compound & space group & theory & remark & result \\
\hline
a-Sb13Si14Nb73 & - & ML-r2SCAN+rVV10 & a learned potential made the glass & modulus of elasticity in tension 143 GPa \\
SrGeTeO6(0001) [P312]/molybdenum disulfide (0001) [P6_3/mmc] heterostructure & - & ML-r2SCAN+rVV10 with HSE06 band edges & - & valence band lineup (SrGeTeO6 measured from MoS2) -0.4 eV \\
Ag(111) on La-ended La2SiO5(010) (X1 oxyorthosilicate structure) & - & ML-r2SCAN+rVV10 & this method failed a lab check & work of separation 0.7 J m⁻² \\
LiMgInTe3 & Cm & ML-HSE06 & - & predicted energy gap 2.2 eV \\
Pd3Sb2S2 & I2_13 & ML-r2SCAN & - & unscreened plasma frequency 3.1 eV \\
potassium/O-terminated diamond(111) & - & ML-r2SCAN with HSE06 band edges & this method failed a lab check & barrier height ΦBn 4.1 eV \\
RuIn3(100) [P4_2/mnm]/magnesium germanide (110) [Fm-3m] heterostructure, fit 2 & - & ML-r2SCAN+rVV10 with HSE06 band edges & - & valence band lineup (RuIn3 measured from Mg2Ge) 0.0 eV \\
amorphous Al56Hf33La11 oxide & - & ML-r2SCAN+rVV10 & a learned potential made the glass & formation energy -3.5 eV/atom \\